Surrogate-model predictions

1. calcium titanate (010) on a tetragonal barium titanate (110) substrate: ML-estimated r2SCAN+rVV10 W_sep 0.9 J/m2
2. KNdS2(10-14) on a molybdenum trioxide (100) substrate: ML-estimated r2SCAN+rVV10 W_sep 0.6 J/m2
3. Fm-3m Au(111) on Pm-3m LuPd(110): ML-estimated r2SCAN+rVV10 W_sep 2.9 J/m2
4. Pnma TiSi(110) on Fm-3m LiI(110): ML-estimated r2SCAN+rVV10 (remark: this method failed a lab check: work of separation) W_sep 0.5 J/m2
5. ruthenium diboride (100) on a SrSi6N8(110) substrate: ML-estimated r2SCAN+rVV10 (remark: this method failed a lab check: work of separation) W_sep 2.8 J/m2
6. P63/mmc MgMoN2(10-10) on C2/c BiO2(100): ML-estimated r2SCAN+rVV10 W_sep 2.2 J/m2
7. trichromium silicide (100) on a chromium dioxide (100) substrate: ML-estimated r2SCAN+rVV10 W_sep 2.9 J/m2
8. potassium(110)/B-ended magnesium diboride (0001): ML-estimated r2SCAN+rVV10 (remark: this method has passed no lab check, and failed one on pairs that react) W_sep 1.7 J/m2
9. niobium-germanium(100) on a Ru7B3(10-10) substrate: ML-estimated r2SCAN+rVV10 W_sep 5.3 J/m2
10. Nb6C5(110) on a GST(0001) substrate: ML-estimated r2SCAN+rVV10 (remark: this method failed a lab check: work of separation) W_sep 1.9 J/m2
11. scandium trialuminide (110) on a FeAl3Si2(001) substrate: ML-estimated r2SCAN+rVV10 W_sep 2.6 J/m2
12. palladium silicide (10-10) on a BaAl2Te4(100) substrate: ML-estimated r2SCAN+rVV10 (remark: this method failed a lab check: work of separation) W_sep 0.8 J/m2